1. hexagonal Hf5Al3N(10-10)/cubic zinc gallate (110) contact: ML-r2SCAN+rVV10 with HSE06 band edges (remark: this method failed a lab check) n-type barrier height 0.29 eV
2. monoclinic Mo2U2C3 (C2/m), (110) surface plane: ML-DFT (r2SCAN) WF 3.16 eV
3. non-crystalline Ge0.4Ta0.35Zr0.19Te0.06O2.175: ML-r2SCAN with HSE06's shift (remark: a learned potential made the glass; this method failed a lab check) predicted Tauc bandgap E_g 4.84 eV
4. AgMnTeO6 (P-31c): ML-DFT (r2SCAN) (remark: without LO-TO splitting) top zone-centre optical mode 648 cm^-1